Surrogate-model predictions

4H-carborundum (P63mc), Si-vacancy-assisted migration of Si-site Ca, q = -2
functional: ML-estimated r2SCAN
migration barrier: 3.9 eV